{"formula": "BaCu10Bi", "sg": "Pmmm", "xc": "ML-r2SCAN", "plasma frequency [eV]": 4.32}
{"formula": "YRhAl4Ge2", "sg": "R-3m", "xc": "ML-r2SCAN", "plasma frequency [eV]": 3.77}